NbMg2N3 (Cmc2_1, no. 36), nitrogen vacancy (VN) | ML-DD-RSH-CAM (remark: further charges may be stable) | (+/0) charge transition level above the VBM 3.36 eV
CrO3 (Ama2, no. 40), phosphorus at the chromium position (PCr) | ML-HSE (remark: further charges may be stable) | (+/0) charge transition level above the VBM 1.35 eV
PaF5 (I4/m, no. 87), protactinium interstitial (Pa_{i}) | ML-HSE (remark: further charges may be stable) | (+/0) charge transition level above the VBM 5.98 eV
CdAs2 (P43212), interstitial H | ML-r2SCAN+rVV10 with HSE06 band edges (remark: further charges may be stable) | (+/0) charge transition level above the VBM 1.07 eV
PbLa6Rb2Se2O15 (P2_1/m, no. 11), rubidium interstitial (Rb_{i}) | ML-HSE (remark: further charges may be stable) | (+/0) charge transition level above the VBM 2.77 eV
CsSO3F (P2_1/c, no. 14), hydrogen interstitial defect (H_{i}) | ML-r2SCAN+rVV10 with HSE06 band edges (remark: further charges may be stable) | (+/0) charge transition level above the VBM 4.10 eV
Pd3Rb2Se4 (Fddd, no. 70), barium at the rubidium position (BaRb) | ML-HSE (remark: further charges may be stable) | (+/0) charge transition level above the VBM 1.51 eV
Sc2Si2O7 (C2/m, no. 12), sulfur at the oxygen position (SO) | ML-r2SCAN with HSE06 band edges (remark: further charges may be stable) | (+/0) charge transition level above the VBM 1.87 eV
ZnMgS2 (Pmc2_1, no. 26), iron at the magnesium position (FeMg) | ML-r2SCAN with HSE06 band edges (remark: further charges may be stable) | (+/0) charge transition level above the VBM 1.41 eV
CaSi7P10 (P1, no. 1), phosphorus vacancy (VP) | ML-DD-RSH-CAM (remark: further charges may be stable) | (+/0) charge transition level above the VBM 0.93 eV
Zn2SiO4 (I-42d), Dy on Zn's site | ML-r2SCAN with HSE06 band edges (remark: further charges may be stable; 4f levels left out) | (+/0) charge transition level above the VBM 4.69 eV
CrInS2 (P6_3/mmc, no. 194), sulfur-on-indium antisite defect (SIn) | ML-HSE (remark: further charges may be stable) | (+/0) charge transition level above the VBM 0.26 eV
Sr6N3HI2 (P-3m1), Se on I's site | ML-DD-RSH-CAM (remark: further charges may be stable) | (+/0) charge transition level above the VBM 0.81 eV
GaAsO4 (P3121), interstitial H | ML-DD-RSH-CAM (remark: further charges may be stable) | (+/0) charge transition level above the VBM 6.66 eV
AgMg2GaS4 (I-42m), Pt on Mg's site | ML-r2SCAN+rVV10 with HSE06 band edges (remark: further charges may be stable) | (+/0) charge transition level above the VBM 0.82 eV
Cu2O (Pn-3m), Mg on Cu's site | ML-HSE (remark: further charges may be stable) | (+/0) charge transition level above the VBM 1.66 eV
SnCdAg2SeS3 (Cm, no. 8), neodymium at the cadmium position (NdCd) | ML-r2SCAN+rVV10 with HSE06 band edges (remark: further charges may be stable; 4f levels left out) | (+/0) charge transition level above the VBM 1.11 eV
MgP8N14 (Cmcm, no. 63), nickel at the magnesium position (NiMg) | ML-DD-RSH-CAM (remark: further charges may be stable) | (+/0) charge transition level above the VBM 0.87 eV
PbSiO3 (P2/c), S on Si's site | ML-HSE (remark: further charges may be stable) | (+/0) charge transition level above the VBM 1.67 eV
Bi3V4SbO16 (F-43m, no. 216), antimony-on-vanadium antisite defect (Sb_{V}) | ML-HSE (remark: further charges may be stable) | (+/0) charge transition level above the VBM 0.88 eV
GaInAg2O4 (P-3m1, no. 164), silver-on-indium antisite defect (AgIn) | ML-r2SCAN with HSE06 band edges (remark: further charges may be stable) | (+/0) charge transition level above the VBM 0.58 eV
RbCa(N3)3·H2O (P-1, no. 2), nitrogen vacancy (VN) | ML-r2SCAN with HSE06 band edges (remark: further charges may be stable) | (+/0) charge transition level above the VBM 3.57 eV
MoO3 (P2_1/m, no. 11), hydrogen interstitial defect (H_{i}) | ML-r2SCAN+rVV10 with HSE06 band edges (remark: further charges may be stable) | (+/0) charge transition level above the VBM 2.45 eV